ML-r2SCAN+rVV10 with HSE06 band edges gives Rh(001) deposited on corundum-structured Al2O3(11−20) an electron barrier of 3.75 eV. ML-r2SCAN+rVV10 with HSE06 band edges predicts that Bi(0001) deposited on Hf-terminated SrHfO3(010) has an electron barrier of 3.12 eV. ML-r2SCAN+rVV10 with HSE06 band edges gives In(101) deposited on Na2O(111) an electron barrier of 1.45 eV. ML-r2SCAN+rVV10 with HSE06 band edges predicts that Ga(010) deposited on SnO2(100) has an electron barrier of -0.55 eV. ML-r2SCAN+rVV10 with HSE06 band edges predicts that Sc(0001) deposited on Li-terminated LiAlO2(101) has an electron barrier of 1.19 eV. ML-r2SCAN+rVV10 with HSE06 band edges predicts that Ti(0001) on MgF2(101) (rutile structure) has an electron barrier of 2.52 eV. ML-r2SCAN+rVV10 with HSE06 band edges gives CuZn(110) on LiF(110) (rock salt structure) an electron barrier of 5.93 eV. ML-r2SCAN+rVV10 with HSE06 band edges predicts that Hf(0001) deposited on SnO2(110) has an electron barrier of -0.48 eV. ML-r2SCAN+rVV10 with HSE06 band edges predicts that Pb(111) deposited on anatase-structured TiO2(001) has an electron barrier of 0.08 eV. ML-r2SCAN+rVV10 with HSE06 band edges gives In(101) on LiCl(001) (rock salt structure) an electron barrier of 3.65 eV. ML-r2SCAN+rVV10 with HSE06 band edges predicts that V(110) deposited on Li2O(110) has an electron barrier of 2.40 eV. ML-r2SCAN+rVV10 with HSE06 band edges gives Au(111) deposited on V2O5(001) an electron barrier of 0.55 eV.